Estimates, from a fitted model

For each compound: ML-estimated bandgap [electronvolts]; ML-estimated static dielectric constant; ML-estimated total thermal conductivity [W m⁻¹ K⁻¹]; ML-estimated incompressibility [GPa]
Mg<sub>4</sub>Sb<sub>2</sub>P<sub>2</sub>O<sub>5</sub> = 2.13 10.6 2.88 64
Al<sub>3</sub>AgTe<sub>5</sub> = 2.30 9.3 1.43 38
H<sub>4</sub>Cr<sub>3</sub>C<sub>4</sub>Cl<sub>4</sub>S<sub>4</sub> = 2.01 6.0 2.71 16
ZnMoW<sub>2</sub>O<sub>7</sub> = 1.00 16.4 3.64 190
CuSbS = 0.86 15.9 2.63 63
As<sub>2</sub>CS<sub>2</sub> = 2.38 7.7 3.09 11
HfGeSe<sub>4</sub> = 1.27 18.1 1.23 40
ReTeSe (P-1) = 0.79 16.4 6.4 70
KAlS2 (R-3m) = 4.36 7.4 2.45 25
Zn0.85Sr0.15O = 3.32 9.4 4.97 120
Si0.026Ge0.966Sn0.0076In0.0004 (Fd-3m) = 0.70 16.3 12.9 72
Cd0.9Zn0.1GeP2 = 1.78 12.7 8.3 78
InGa0.98Sc0.02S3 = 2.75 10.4 1.40 39
NbTlCu<sub>2</sub>P<sub>4</sub>S<sub>13</sub> = 1.55 11.4 1.22 23
NaCd<sub>4</sub>Al<sub>5</sub>Se<sub>12</sub> = 2.67 8.9 1.28 37
cubic RbSrBO<sub>3</sub> (P2<sub>1</sub>3, no. 198) = 5.60 8.2 1.60 59
Cs<sub>4</sub>Hg<sub>0.25</sub>Mn<sub>0.75</sub>Se<sub>4</sub>HO<sub>0.5</sub> = 1.65 8.2 0.453 16
tetragonal Sr<sub>2</sub>CrSe<sub>4</sub> (I4/mmm, no. 139) = 0.64 15.9 0.90 49
SbSnCuSe3 = 0.83 28.8 0.78 39
orthorhombic Hg<sub>2</sub>CdSe<sub>3</sub> (Pnma, no. 62) = 0.60 17.6 0.88 53
Te0.99Se0.01 = 0.35 40.1 1.73 19
CaCu<sub>0.94</sub>Ag<sub>0.06</sub>Sb = 0.87 20.1 3.00 57
PbCoAl2O6 = 2.25 12.8 4.35 180
Zn<sub>0.951</sub>Cu<sub>0.0141</sub>S<sub>0.85</sub>Te<sub>0.15</sub> = 2.77 9.0 4.76 73